Estimates for ideal, clean interfaces

Task: estimate the estimated r2SCAN+rVV10 result for Mg2Si (111) with an α-W (100) overlayer (remark: this method failed a lab check: work of separation).
Answer: work of separation 3.23 J/m2

Task: estimate the estimated r2SCAN+rVV10 result for Cu2SnTe3 (010) with an Ir (100) overlayer.
Answer: work of separation 2.58 J/m2

Q: What does estimated r2SCAN+rVV10 give for LaSeF (0001) with a Nb3Te (110) overlayer (remark: this method failed a lab check: work of separation)?
A: The work of separation is 1.32 J/m2.

Q: What does estimated r2SCAN+rVV10 give for InAs (100) with a Ba2BiSbO6 (01-12) overlayer?
A: The work of separation is 1.02 J/m2.

Task: estimate the estimated r2SCAN+rVV10 result for P-421c Pd4S(100) on Pm-3m FeNi3(111).
Answer: work of separation 3.46 J/m2

Task: estimate the estimated r2SCAN+rVV10 result for HfSi (001) with a NiSi (001) overlayer.
Answer: work of separation 2.75 J/m2

Q: What does estimated r2SCAN+rVV10 give for Ca2Ge (100) with a PdHg (101) overlayer (remark: this method failed a lab check: work of separation)?
A: The work of separation is 1.36 J/m2.

Q: What does estimated r2SCAN+rVV10 give for AlInAs2 (100) [zincblende (110)] with a Na (111) overlayer (remark: this method failed a lab check: work of separation)?
A: The work of separation is 1.01 J/m2.

Task: estimate the estimated r2SCAN+rVV10 result for CuZn(110) on Si-ended Ti3SiC2(0001) (312 MAX structure) (remark: this method has passed no lab check, and failed one on pairs that react).
Answer: work of separation 2.69 J/m2

Task: estimate the estimated r2SCAN+rVV10 result for ScRh3 (100) with a CoSi (100) overlayer.
Answer: work of separation 4.34 J/m2

Q: What does estimated r2SCAN+rVV10 give for P6/mmm MgB2(10-11) on Pm-3n Nb3Sn(110)?
A: The work of separation is 3.98 J/m2.

Task: estimate the estimated r2SCAN+rVV10 result for P42/mnm MnO2(110) on F-43m SiC(110).
Answer: work of separation 2.17 J/m2

Q: What does estimated r2SCAN+rVV10 give for cubic HfO2 (111) with a RuGa2 (001) overlayer?
A: The work of separation is 0.86 J/m2.

Task: estimate the estimated r2SCAN+rVV10 result for Tb (10-10) with a Sr (10-10) overlayer.
Answer: work of separation 1.12 J/m2

Q: What does estimated r2SCAN+rVV10 give for the Os (0001)–ilmenite-structured ZnTiO3 (10−14) interface (remark: this method failed a lab check: a work of adhesion's change between two substrates)?
A: The work of separation is 1.78 J/m2.

Task: estimate the estimated r2SCAN+rVV10 result for Cmcm YSi(001) on Pm-3m ZrRh3(110).
Answer: work of separation 4.21 J/m2

Q: What does estimated r2SCAN+rVV10 give for TiB (101) with a Ti2GaN (0001) overlayer?
A: The work of separation is 4.74 J/m2.

Q: What does estimated r2SCAN+rVV10 give for LuPO4 (100) with an InAs (110) overlayer?
A: The work of separation is 0.71 J/m2.

Task: estimate the estimated r2SCAN+rVV10 result for Fm-3m Ir2P(110) on Fm-3m Pd(111).
Answer: work of separation 3.67 J/m2

Q: What does estimated r2SCAN+rVV10 give for Li3PO4 (100) with a HgIn (10-14) overlayer (remark: this method failed a lab check: work of separation)?
A: The work of separation is 0.37 J/m2.

Task: estimate the estimated r2SCAN+rVV10 result for the Ce (111)–ruthenium diboride-structured RuB2 (110) interface (remark: this method has passed no lab check, and failed one on pairs that react).
Answer: work of separation 3.76 J/m2

Q: What does estimated r2SCAN+rVV10 give for Ta2Te3 (20-1) with a ScAl3 (110) overlayer?
A: The work of separation is 0.96 J/m2.

Task: estimate the estimated r2SCAN+rVV10 result for Fm-3m YP(100) on P63/mmc Re(10-10).
Answer: work of separation 2.88 J/m2

Task: estimate the estimated r2SCAN+rVV10 result for AlInAs2 (100) [zincblende (110)] with a CuAl (001) overlayer (remark: this method failed a lab check: work of separation).
Answer: work of separation 1.72 J/m2

Task: estimate the estimated r2SCAN+rVV10 result for RbHoSe2 (10-14) with a RuO2 (100) overlayer (remark: this method failed a lab check: work of separation).
Answer: work of separation 0.96 J/m2

Task: estimate the estimated r2SCAN+rVV10 result for TmIn3 (110) with a Ta (110) overlayer.
Answer: work of separation 2.94 J/m2

Task: estimate the estimated r2SCAN+rVV10 result for Ba3TiS5 (001) with a Rh (100) overlayer (remark: this method failed a lab check: work of separation).
Answer: work of separation 1.65 J/m2

Task: estimate the estimated r2SCAN+rVV10 result for PbF4 (001) with a Nb (100) overlayer (remark: this method failed a lab check: work of separation).
Answer: work of separation 6.68 J/m2

Q: What does estimated r2SCAN+rVV10 give for Ir (111) with a Ti5Si3 (0001) overlayer?
A: The work of separation is 5.21 J/m2.

Task: estimate the estimated r2SCAN+rVV10 result for ScSe (100) with a BaNb7O9 (001) overlayer.
Answer: work of separation 1.47 J/m2

Q: What does estimated r2SCAN+rVV10 give for YTaO4 (010) with a NbGa3 (101) overlayer (remark: this method failed a lab check: work of separation)?
A: The work of separation is 0.86 J/m2.

Task: estimate the estimated r2SCAN+rVV10 result for Y3Ge4 (001) with a ScSb (100) overlayer.
Answer: work of separation 1.17 J/m2